Surrogate-model predictions.

film of Na2PtO2(001) [Immm] on AlInP2(001) [P-4m2] [zincblende (100)]; ML-r2SCAN+rVV10 with HSE06 band edges; valence-band offset (Na2PtO2 minus AlInP2) -0.2 eV
BaSr2Al2 (P1); ML-r2SCAN+rVV10; predicted energy band gap 0.0 eV
amorphous N0.6Sm0.4O1.5/monolayer WSe2 gate stack; ML-r2SCAN with hybrid band edges (remark: a learned potential made the glass; this method failed a lab check; 4f levels left out); ΔE_c (N0.6Sm0.4O1.5 relative to WSe2) 1.2 eV
Au(001)/KBr(001); ML-r2SCAN+rVV10 with HSE06 band edges; Schottky barrier Φ_n 2.9 eV
TlSiF(100) surface (P4/nmm); ML-DFT (r2SCAN); surface energy γ 0.1 J/m2
Sc3Hf2Sn3 (F4132); ML-DFT (r2SCAN); resistivity ρ at 300 K 107 uOhm cm
LaNbVO6 (C2), at 300 K; ML-r2SCAN+U; monoisotopic lattice thermal conductivity 2.9 W m-1 K-1
In0.125Al0.875As0.375P0.625/In0.8125Ga0.1875As0.3125P0.6875, pseudomorphic on InAs0.1875P0.8125(001); ML-HSE06 with spin–orbit coupling (remark: this method failed a lab check); conduction-band offset (In0.8125Ga0.1875As0.3125P0.6875 minus In0.125Al0.875As0.375P0.625) -0.3 eV
a-Si0.47P0.31Zr0.22O2.155; ML-r2SCAN with HSE06's shift (remark: a learned potential made the glass; this method failed a lab check); predicted Tauc gap energy E_T 6.0 eV
monolayer MoSSe (S side down)/Cu3Au(111); ML-r2SCAN+rVV10 with HSE06 band edges (remark: this method failed a lab check); Schottky barrier Φ_n 0.4 eV
film of GaP(110) [F-43m] on Tm2O3(110) [Ia-3]; ML-r2SCAN+rVV10 (remark: this method failed a lab check); work of separation 1.4 J/m2
Pd6Ag5Au(101) surface (C2/m); ML-DFT (r2SCAN); surface energy γ 1.3 J/m2
film of Ba2ZrS4(001) [I4/mmm] on SiB3(110) [Imma]; ML-r2SCAN+rVV10 (remark: this method failed a lab check); work of separation 1.2 J/m2
monolayer arsenene/Ni(111); ML-r2SCAN+rVV10; unrelaxed separation energy per unit area 1.7 J/m2
Sm2W2O9 (I4cm); ML-hybrid DFT (HSE06); high-frequency dielectric constant ε_∞ 4.0
Ba2PtBi6 (P-3m1), neutral Ba vacancy, Ba-rich; ML-DFT (r2SCAN); defect formation energy 3.3 eV
Ca3SnS4 (Pmm2); ML-r2SCAN+rVV10; modulus of rigidity 35 GPa
Mn2Ir2Pd2Si (I4/mmm); ML-DFT (r2SCAN); ΔH_f -0.5 eV per atom
Ba4CO (C2/m); ML-hybrid DFT (HSE06); predicted energy band gap 0.0 eV
MgCdS2 (P1), Cd migration by the interstitial mechanism, charge: 2, path: the easiest; ML-r2SCAN+rVV10 on a learned potential's paths; migration energy barrier 0.5 eV
Ba3Pb(SO4)4 (Pm), at 300 K; ML-DFT (r2SCAN); monoisotopic lattice thermal conductivity 0.7 W m-1 K-1
In3As5O12 (I-43m); ML-hybrid DFT (HSE06); predicted energy band gap 3.9 eV
C7H4N3OTl (P21/c); ML-DFT (r2SCAN); predicted energy band gap 2.4 eV
Ni3Sn4/AlGaN2(0001) Schottky contact; ML-DFT (r2SCAN); interfacial energy 1.6 J/m2
film of Tb(0001) [P6_3/mmc] on PtSb(10-10) [P6_3/mmc]; ML-r2SCAN+rVV10 (remark: this method failed a lab check); work of separation 2.9 J/m2
amorphous Al2O3/crystalline Au3Mo interface; ML-DFT (r2SCAN) (remark: a learned potential made the glass; this method failed a lab check); effective metal work function 4.9 eV
Ho2W3O12 (R-3c); ML-DFT (r2SCAN); hole effective mass m_h* 9 m₀
a-Ge12Se86Te2; ML-DFT (r2SCAN) (remark: a learned potential made the glass); zero-frequency dielectric constant 8
Cu2As/ZnS(001) Schottky contact; ML-DFT (r2SCAN); interfacial energy 0.6 J/m2
Rh2Sn on ZnSe(001); ML-DFT (r2SCAN); interfacial energy 1.0 J/m2
IrGa3 (Cmme), neutral Ga vacancy, Ga-rich; ML-DFT (r2SCAN); defect formation energy 0.7 eV
amorphous Al70Mo25B5 oxide; ML-DFT (r2SCAN) (remark: a learned potential made the glass); zero-frequency dielectric constant 10